# Machine-learning estimates for possibly hypothetical materials

* LiAsF6 [R-3], O on F's site: ML-DD-RSH-CAM (remark: further charges may be stable) charge-state transition level (0/+) referenced to the VBM 4.90 eV
* Co2PtB10 [Pbam]: ML-DFT-r2SCAN estimated electronic band gap 0.00 eV
* Cr₆Zn₉Rh₇O₃₂ [R-3m]: ML-r2SCAN+U ΔEf -1.60 eV/atom
* K₂ZrSe₃ [Cmcm]: ML-r2SCAN+rVV10 estimated electronic band gap 1.46 eV
* Fm-3m Th(111) on I4/m Ga2Te5(100): ML-r2SCAN+rVV10 with HSE06 band edges (remark: this method failed a lab check) n-type Schottky barrier 0.75 eV
* interface of In₀.₂₅Ga₀.₇₅As₀.₃₁₂₅Sb₀.₆₈₇₅ with In₀.₀₆₂₅Al₀.₇₅Ga₀.₁₈₇₅Sb grown on In₀.₆₈₇₅Ga₀.₃₁₂₅As(001): ML-HSE06 + spin-orbit coupling (remark: this method failed a lab check) band offset CBM(In₀.₀₆₂₅Al₀.₇₅Ga₀.₁₈₇₅Sb) − CBM(In₀.₂₅Ga₀.₇₅As₀.₃₁₂₅Sb₀.₆₈₇₅) 0.50 eV
* film of Ce (111) on SnO2-terminated cubic perovskite-type BaSnO₃ (001): ML-r2SCAN+rVV10 with HSE06 band edges n-type Schottky barrier -0.74 eV
* V6TcGe2 [P-62m]: ML-r2SCAN+rVV10 free-carrier plasma frequency 2.20 eV